Estimates for ideal, clean interfaces

| Compound | Method | Ideal work of separation (W_sep) [J/m²] |
|---|---|---|
| orthorhombic Na3AgO2(011) deposited on tetragonal ZnGeAs2(101) | ML-predicted r²SCAN+rVV10 | 0.77 |
| orthorhombic TiGe2(001) deposited on tetragonal PdHg(110) | ML-predicted r²SCAN+rVV10 | 2.13 |
| Fm-3m CoSi2(110) on Fd-3m ZrMo2(110) | ML-predicted r²SCAN+rVV10 | 4.95 |
| cubic CsH(100) deposited on cubic Cs2ZrCl6(100) | ML-predicted r²SCAN+rVV10 | 0.19 |